# Learned estimates of DFT results for materials that may not exist

Within ML-r2SCAN+rVV10, glassy Sb20Se58Te22 (remark: a learned potential made the glass) is found to have a Young's modulus (Y) of 18.4 GPa. glassy Ti0.78La0.16Ta0.06O1.95 was studied in ML-r2SCAN+rVV10 (remark: a learned potential made the glass), where its Young's modulus (Y) equals 113 GPa. Within ML-r2SCAN+rVV10, amorphous Si53Mg17B16Ti14 oxynitride with 20% N (remark: a learned potential made the glass) is found to have a Young's modulus (Y) of 96 GPa. amorphous Mo42Fe46B12 was studied in ML-r²SCAN (remark: a learned potential made the glass; the modulus is about 15% above a fully relaxed glass's), where its Young's modulus (Y) equals 167 GPa. glassy Ge24In11Se11Te54 was studied in ML-r2SCAN+rVV10 (remark: a learned potential made the glass), where its Young's modulus (Y) equals 23.6 GPa. Within ML-r²SCAN, a-Fe75P13Pb12 (remark: a learned potential made the glass; the modulus is about 15% above a fully relaxed glass's) is found to have a Young's modulus (Y) of 102 GPa. amorphous Ni82P14Si4 was studied in ML-r²SCAN (remark: a learned potential made the glass; the modulus is about 15% above a fully relaxed glass's), where its Young's modulus (Y) equals 120 GPa. amorphous In42Sn36Zr22 oxide was studied in ML-r2SCAN+rVV10 (remark: a learned potential made the glass), where its Young's modulus (Y) equals 120 GPa.